Values estimated by a neural network for known or invented materials (not calculations).

Compound  Symmetry  Theory  Highest phonon frequency ω_max [1/cm]
AlIn2Ga3Ag6  #156  ML-r2SCAN  232
neptunium trihydride  #176  ML-r²SCAN+rVV10  1528
Li8N2Se  I41md  ML-r2SCAN  729
Cu2CdAlTe4  #148  ML-r²SCAN+rVV10  313
ZrC2NH2Cl  #2  ML-r²SCAN+rVV10  3207
barium magnesium tetrafluoride  #36  ML-r2SCAN  571
Zn3Co3MnO8  R-3m  ML-r²SCAN+U  637
stannous hydrogen phosphate  #14  ML-r²SCAN+rVV10  2916
scandium tellurate  #150  ML-r2SCAN  788
TlAlSe2  #140  ML-r²SCAN+rVV10  426
ordered Ba0.25Sr0.75F2  #60  ML-r2SCAN  393
GeP2O6H2  #147  ML-r²SCAN+rVV10  2845